# Surrogate-model predictions for real and hypothetical materials (not simulated directly)

BaSrMgSe3 (space group Cmcm)
functional: ML-r2SCAN+rVV10
heat of formation: -2.03 eV per atom